Estimates for ideal, clean interfaces

At the surrogate r2SCAN+rVV10 level, the CoAl(110)/rhombohedral perovskite-structured LaAlO₃(101̄4) interface (remark: this method failed a lab check: a work of adhesion's change between two substrates) shows an interface separation energy of 1.36 J m-2.